| formula | space group | theory | predicted E_gap [eV] |
|---|---|---|---|
| NbRhGe | P-6m2 | ML-DFT-HSE06 | 0.00 |
| FrZrH₂SeCl₃ | P1̄, No. 2 | ML-DFT-HSE06 | 3.17 |
| Sn₅OSe₄ | C2/m, No. 12 | ML-DFT-HSE06 | 0.00 |
| RbNa₂PuH₆ | R3, No. 146 | ML-DFT-HSE06 | 2.83 |